Machine-learning estimates, not calculations

Formula & Functional & Remark & Separation work [J m⁻²] \\
\hline
Ni$_{3}$B (010) on top of CuAlSe$_{2}$ (110) & ML-predicted r2SCAN+rVV10 & this method failed a lab check: work of separation & 2.38 \\
Mn$_{2}$Au (110) on top of Mo$_{3}$B$_{2}$ (110) & ML-predicted r2SCAN+rVV10 & - & 3.93 \\